At the ML-r2SCAN meta-GGA level, Hf3GeSi4O16 [P-4m2, tetragonal] shows a shear modulus of 120 GPa.